Calculated results with some random noise added

{"formula": "InGaZnO4", "sg": "P2/m", "case": "single Si atom replacing Ga and a single In vacancy side by side, an ordered alloy", "xc": "approximate HSE06", "remark": "Si_Ga–v_In(0) can rearrange into a lower defect; Si_Ga–v_In can rearrange into a lower defect; the host may rearrange around v_In(0)", "neutral binding energy [eV]": 1.78}
{"formula": "rock-salt MgO", "case": "Li on Mg's site next to N on O's site", "xc": "approximate HSE06", "binding energy associated with Li_Mg(0) + N_O(+3) → Li_Mg–N_O(+3) [eV]": 3.63}
{"formula": "β-Ga2O3", "case": "S on O's site next to a vacancy of Ga", "xc": "approximate HSE06", "remark": "S_O–v_Ga can rearrange into a lower defect; v_Ga can rearrange into a lower defect", "complex binding energy with E_F at the conduction band's bottom [eV]": 0.89}
{"formula": "polar orthorhombic HfO2", "case": "La on Hf's site next to N on O's site", "xc": "approximate HSE06", "binding energy (positive if they attract) (La_Hf(-1) + N_O(+1) → La_Hf–N_O(0)) [eV]": 0.65}
{"formula": "zinc-blende GaAs", "case": "In_Ga-Si_Ga complex", "xc": "approximate HSE06", "energy lowering upon pairing, In_Ga(0) + Si_Ga(+1) → In_Ga–Si_Ga(+1) [eV]": -0.11}
{"formula": "Hf0.5Zr0.5O2 in hafnia's polar orthorhombic form, with Hf and Zr in alternate (001) planes", "case": "nearest-neighbour pair of a single Ta atom replacing Hf and the C-on-O substitution", "xc": "approximate HSE06", "remark": "the host may rearrange around C_O–Ta_Hf(+7); C_O–Ta_Hf(+7) may not be converged; the host may rearrange around C_O(+6); C_O(+6) may not be converged", "association energy for C_O(+6) + Ta_Hf(+1) → C_O–Ta_Hf(+7) [eV]": -0.29}
{"formula": "bulk 2H-MoS2", "case": "Cl replacing a S atom paired with Se at a S site", "xc": "approximate HSE06", "Fermi-level-dependent binding energy at the valence band's top [eV]": -0.04}
{"formula": "zinc-blende GaSb", "sg": "F-43m", "case": "Be substituting for Ga and a vacant Ga site side by side", "xc": "approximate HSE06", "defect-pair binding energy for Be_Ga(-1) + v_Ga(-2) → Be_Ga–v_Ga(-3) [eV]": -0.43}